Properties predicted by machine learning for real and hypothetical materials:

With ML-HSE06+SOC, we obtain for In0.0625Al0.875Ga0.0625N/In0.0625Al0.9375N on GaN(0001) (remark: this method failed a lab check) a valence band offset E_v(In0.0625Al0.875Ga0.0625N) − E_v(In0.0625Al0.9375N) of 0.02 eV.
Calculations on the In0.125Al0.5625Ga0.3125N/In0.125Al0.375Ga0.5N interface on AlN(0001) with ML-HSE06+SOC (remark: this method failed a lab check) yield a valence band offset E_v(In0.125Al0.5625Ga0.3125N) − E_v(In0.125Al0.375Ga0.5N) of -0.16 eV.
Calculations on the AlAs1−xPx (x = 0.1875)/MgS0.5Se0.375Te0.125 interface on In0.25Al0.75As(001) with ML-HSE06+SOC (remark: this method failed a lab check) yield a valence band offset E_v(AlAs0.8125P0.1875) − E_v(MgS0.5Se0.375Te0.125) of 1.06 eV.
Calculations on the InxGa1−xAs (x = 0.4375)/Al0.5625Ga0.4375As0.75P0.25 interface on GaAs(001) with ML-HSE06+SOC (remark: this method failed a lab check) yield a valence band offset E_v(In0.4375Ga0.5625As) − E_v(Al0.5625Ga0.4375As0.75P0.25) of 0.56 eV.
With ML-HSE06+SOC, we obtain for MgTe/Cd0.75Mg0.25Te on In0.5Al0.5Sb(110) (remark: this method failed a lab check) a valence band offset E_v(MgTe) − E_v(Cd0.75Mg0.25Te) of -0.65 eV.
With ML-HSE06+SOC, we obtain for the GaSb/ZnxMg1−xTe (x = 0.875) interface on ZnTe(001) (remark: this method failed a lab check) a valence band offset E_v(GaSb) − E_v(Zn0.875Mg0.125Te) of 0.83 eV.
Calculations on the Ge/InxAl1−xP (x = 0.375) interface on Si0.75Ge0.25(001) with ML-HSE06+SOC (remark: this method failed a lab check) yield a valence band offset E_v(Ge) − E_v(In0.375Al0.625P) of 1.42 eV.
Calculations on Hg0.5Zn0.5S0.375Se0.625/Al0.625Ga0.375As0.6875Sb0.3125 on GaAs(001) with ML-HSE06+SOC (remark: this method failed a lab check) yield a valence band offset E_v(Hg0.5Zn0.5S0.375Se0.625) − E_v(Al0.625Ga0.375As0.6875Sb0.3125) of -0.80 eV.
With ML-HSE06+SOC, we obtain for the In0.1875Al0.375Ga0.4375Sb/Al0.25Ga0.75As0.9375Sb0.0625 interface on InP(001) (remark: this method failed a lab check) a valence band offset E_v(In0.1875Al0.375Ga0.4375Sb) − E_v(Al0.25Ga0.75As0.9375Sb0.0625) of 0.68 eV.
Calculations on the CdS1−xSex (x = 0.625)/In0.1875Al0.625Ga0.1875As0.6875Sb0.3125 interface on InAs(001) with ML-HSE06+SOC (remark: this method failed a lab check) yield a valence band offset E_v(CdS0.375Se0.625) − E_v(In0.1875Al0.625Ga0.1875As0.6875Sb0.3125) of -1.11 eV.
With ML-HSE06+SOC, we obtain for the Sn/Si1−xGex (x = 0.6875) interface on Ge(110) (remark: this method failed a lab check) a valence band offset E_v(Sn) − E_v(Si0.3125Ge0.6875) of 0.45 eV.
Calculations on the GaAs1−xSbx (x = 0.625)/In0.1875Al0.5Ga0.3125P0.1875Sb0.8125 interface on InP(001) with ML-HSE06+SOC (remark: this method failed a lab check) yield a valence band offset E_v(GaAs0.375Sb0.625) − E_v(In0.1875Al0.5Ga0.3125P0.1875Sb0.8125) of 0.03 eV.
With ML-HSE06+SOC, we obtain for the GaSb/AlAs1−xSbx (x = 0.5625) interface on In0.5Al0.5As(001) (remark: this method failed a lab check) a valence band offset E_v(GaSb) − E_v(AlAs0.4375Sb0.5625) of 0.87 eV.
Calculations on the In0.25Ga0.75As0.6875Sb0.3125/GaAs1−xSbx (x = 0.625) interface on InP(001) with ML-HSE06+SOC (remark: this method failed a lab check) yield a valence band offset E_v(In0.25Ga0.75As0.6875Sb0.3125) − E_v(GaAs0.375Sb0.625) of -0.19 eV.
Calculations on In0.375Ga0.625As0.4375Sb0.5625/Zn0.75Mg0.25Se on GaAs(110) with ML-HSE06+SOC (remark: this method failed a lab check) yield a valence band offset E_v(In0.375Ga0.625As0.4375Sb0.5625) − E_v(Zn0.75Mg0.25Se) of 2.02 eV.
Calculations on In0.3125Al0.5625Ga0.125N/GaN on GaN(10−10) with ML-HSE06+SOC (remark: this method failed a lab check) yield a valence band offset E_v(In0.3125Al0.5625Ga0.125N) − E_v(GaN) of -0.01 eV.